hexagonal SnIr2Pa [P6_3/mmc]
functional: ML-LDA
density ρ: 16.2 g/cm3

orthorhombic In3Sc3YN7 [Cmcm]
functional: ML-GW (G₀W₀@r2SCAN)
predicted band-gap energy (incl. SOC): 1.71 eV

Fr(H2P)(PH) [P-1]
functional: ML-r2SCAN+SOC
coefficient α of the SOC-induced valence-band spin splitting: 0.0000 eV Å

monoclinic La2SiO5, H_i
functional: ML-r2SCAN, against HSE06's band edges
depth ΔE of the deepest defect level from the closer of Ec and Ev: 2.16 eV

RhAlO3 [R-3c]
functional: ML-r2SCAN
specific heat at constant volume at 298 K: 0.473 kJ/(kg K)

orthorhombic CdTm2BaO5 [Pnma], temp. 300 K
functional: ML-r2SCAN
median lifetime of heat-carrying phonons: 16.0 ps

monoclinic AuRb5O4 [C2/m]
functional: ML-r2SCAN
bandgap (r2SCAN, SOC not included): 1.85 eV

triclinic Ti3HfO8 [P-1], Zr_Hf
functional: ML-r2SCAN with HSE06 band edges
remark: further charges may be stable
acceptor level (0/1-) below Ec: 0.20 eV